A fitted model's guesses (not calculations):

ML-r2SCAN meta-GGA run on Al6RhBa (P4/mmm, #123) finished: estimated energy gap = 0.0 eV
ML-r²SCAN with HSE06 band edges run on In2O5P (P-1, #2), nitrogen substituting for oxygen (remark: further charges may be stable) finished: (0/-1) level relative to the valence band maximum = 1.4 eV
ML-r²SCAN+rVV10 run on C9H19O4PSi (P21, #4) finished: estimated energy gap = 5.5 eV
ML-r2SCAN meta-GGA run on (ZrO2)0.83(Y2O3)0.17 glass (remark: a learned potential made the glass) finished: zero-frequency dielectric constant = 23
ML-r2SCAN meta-GGA run on Ca26HgO54 (I4/mmm, #139) finished: valence-band hole effective mass = 4 m_0
ML-r²SCAN+rVV10 run on Al3MgNOF12 (R3m, #160) finished: valence-band hole effective mass = 17 m_0
ML-r²SCAN+rVV10 run on AcSbS3 (P21/c) finished: estimated energy gap = 2.1 eV
ML-DD-RSH-CAM with spin-orbit coupling run on Ga2In4PrLaS12 (P21/m, #11) (remark: 4f levels left out) finished: estimated energy gap = 2.9 eV